Machine-learning estimates for materials that may not exist (not simulated directly).

Compound & Symmetry & Functional & ε2^inter(2 eV) \\
\hline
GaLa2Si & P2_1/m & ML-r²SCAN & 18 \\
Pt3AgBa2Sb4 & P-4m2 & ML-r²SCAN & 9 \\